Estimated by a model fitted to DFT

compound & symmetry & system & theory & remark & result \\
\hline
sapphire (Al2O3) & - & complex of arsenic substituting for aluminum and chlorine at an oxygen site & ML-estimated HSE06 & - & fixed-charge binding energy for As_Al(+1) + Cl_O(+1) → As_Al–Cl_O(+2) 0.02 eV \\
SiC & F-43m & vacancy-mediated O diffusion, 3C, on Si's site, paired with a vacancy of Si, charge +2 & ML-estimated HSE06 & - & kinetic barrier to long-range diffusion 7.81 eV \\
GaP & F-43m & vacancy-mediated F diffusion, zinc-blende, on P's site, paired with a vacancy of P, charge +3 & surrogate r2SCAN & - & rate-limiting migration barrier 2.37 eV \\
α-quartz SiO2 & - & single Cu interstitial next to Cd substituting for Si & estimated HSE06 & shallow levels aren't counted & thermodynamic -1/-3 level above the valence band 7.35 eV \\
MgO & Fm-3m & arsenic hopping via vacancies, rock-salt, on O's site, paired with a vacancy of O, charge +3 & estimated r2SCAN & - & long-range migration barrier 2.64 eV \\
zinc-blende CdTe & F-43m & complex of boron in place of one cadmium atom and carbon replacing a tellurium atom & ML-estimated HSE06 & - & binding energy (positive if they attract) (between neutral defects) 1.13 eV \\
wurtzite GaN & - & 1NN complex of O substituting for N with the I_N substitutional defect & estimated HSE06 & shallow levels aren't counted & +3/+1 level, VBM-referenced 2.44 eV \\
zinc-blende SiGe & - & Ga at a site normally held by Si with a single Al atom replacing Si as its nearest neighbour, an ordered alloy & ML-predicted HSE06 & - & binding energy (positive if they attract) (between neutral defects) -0.31 eV \\
β-Si3N4 & - & nearest-neighbor pair of Sn replacing a Si atom and P replacing a N atom & ML-estimated HSE06 & - & binding energy (attraction positive) for P_N(0) + Sn_Si(-2) → P_N–Sn_Si(-2) 0.76 eV \\
rhombohedral LaAlO3 & - & Zn occupying one La site in the first coordination shell of the C-on-O substitution & ML-estimated HSE06 & - & neutral-state association energy 3.41 eV \\
wurtzite AlN & - & interstitial Li adjacent to C substituting for N & surrogate HSE06 & shallow levels aren't counted & E_C − ε(+2/+1) 5.54 eV \\
baddeleyite (ZrO2) & - & nearest-neighbour pair of an extra N atom between lattice sites and Sr occupying one Zr site & estimated HSE06 & - & charge-conserving binding energy for Sr_Zr(-2) + N_i(+2) → Sr_Zr–N_i(0) 1.44 eV \\
GeO2 & P42/mnm & arsenic migration by the interstitial mechanism, rutile, charge +3 & estimated r2SCAN & - & activation energy for migration 1.3 eV \\
InGaZnO4 & P2/m & Ca_Zn-Te_O complex, an ordered alloy & ML-estimated HSE06 & shallow levels aren't counted & transition level for +2/+1 relative to the VBM 1.27 eV \\
In0.5Ga0.5As, with In and Ga in alternate (001) planes (the real alloy is mostly random) & - & interstitial F atom next to Sr substituting for In & ML-predicted HSE06 & - & complex binding energy, Sr_In(-1) + F_i(+1) → Sr_In–F_i(0) 0.67 eV \\
CaF2 & Fm-3m & vacancy-mediated Zr diffusion, fluorite-type, on Ca's site, paired with a vacancy of Ca, charge -2 & surrogate r2SCAN & - & migration energy 2.59 eV \\
YOF & - & Pd_int with charge +2, rhombohedral & ML-predicted r2SCAN & - & kinetic barrier to long-range diffusion 2.01 eV \\
rutile SnO2 & P42/mnm & Nb-on-Sn substitution adjacent to Mg substituting for Sn & ML-predicted HSE06 & shallow levels aren't counted & 0/-1 thermodynamic level (from VBM) 0.82 eV \\
wurtzite ZnO & - & complex of Al on the Zn site and Sr in place of one Zn atom & surrogate HSE06 & - & binding energy (attraction positive) for Al_Zn(+1) + Sr_Zn(0) → Al_Zn–Sr_Zn(+1) 0.07 eV \\
ZB GaAs & - & substitutional In on the Ga site and Al occupying one Ga site side by side & surrogate HSE06 & - & binding energy (positive if they attract) (between neutral defects) -0.01 eV \\
m-HfO2 & - & In_Hf-P_O complex & ML-HSE06 & shallow levels aren't counted & E(+4/+2) − E_VBM 2.17 eV \\
c-BAs & - & single Re atom replacing B next to one Sb atom in place of a host B atom & ML-HSE06 & - & defect-pair binding energy for Re_B(+1) + Sb_B(+2) → Re_B–Sb_B(+3) -0.65 eV \\
Si & Fd-3m & Al interstitial carrying total charge -1, diamond-cubic & surrogate r2SCAN & - & migration barrier 1.04 eV \\
C & - & +2 state of interstitially diffusing Ru, diamond-cubic & surrogate r2SCAN & - & kinetic barrier to long-range diffusion 3.28 eV \\
Ni & - & vacancy-mediated Te_Ni (V_Ni partner), fcc & surrogate r2SCAN & - & activation energy for migration 1.38 eV \\
Sc2O3 & - & interstitial S atoms, q = 0, bixbyite & ML-estimated HSE06 & - & migration enthalpy 1.46 eV \\
hexagonal La2O3 & - & germanium replacing a lanthanum atom paired with a chromium interstitial & surrogate HSE06 & - & binding energy associated with Ge_La(-1) + Cr_i(+1) → Ge_La–Cr_i(0) 1.23 eV \\
wurtzite BeO & P63mc & Ga_Be-V_Be complex & estimated HSE06 & shallow levels aren't counted & thermodynamic 0/-1 level above the valence band 1.84 eV \\
WSe2 & P63/mmc & migration of interstitial As, bulk 2H, charge +3 & ML-HSE06 & - & migration barrier 1.45 eV \\
beta-Ga2O3 & C2/m & O at an interstitial site paired with an interstitial C atom at nearest-neighbour distance & ML-HSE06 & shallow levels aren't counted & transition level above valence band (+2/0) 2.09 eV \\
GaSb & F-43m & interstitial Nb diffusion, zinc-blende, charge +1 & ML-r2SCAN & - & diffusion barrier 1.28 eV \\
LiTaO3 & R3c & migration of interstitial indium, rhombohedral, charge +1 & surrogate r2SCAN & - & migration barrier 1.14 eV \\